{"compound": "C14H8Br2S2", "space_group": "C2/c", "method": "ML-r²SCAN+rVV10", "G [GPa]": 5.3}
{"compound": "Cu7Al3", "space_group": "C2/m", "method": "ML-DFT-r2SCAN", "G [GPa]": 50}
{"compound": "NbIr6Ti", "space_group": "P4/mmm", "method": "ML-DFT-r2SCAN", "G [GPa]": 195}
{"compound": "Ca4Y2Mg3CrSe10", "space_group": "R3m, rhombohedral", "method": "ML-DFT-r2SCAN", "G [GPa]": 33.4}
{"compound": "VMnIn", "space_group": "I4mm, tetragonal", "method": "ML-DFT-r2SCAN", "G [GPa]": 57}
{"compound": "Y4Cu3In", "space_group": "Pmm2, orthorhombic", "method": "ML-DFT-r2SCAN", "G [GPa]": 20.9}
{"compound": "Zr2MgAg4Al3", "space_group": "P-1, triclinic", "method": "ML-DFT-r2SCAN", "G [GPa]": 43.9}
{"compound": "Ba2YTaS6", "space_group": "Fm-3m", "method": "ML-r²SCAN+rVV10", "G [GPa]": 37.4}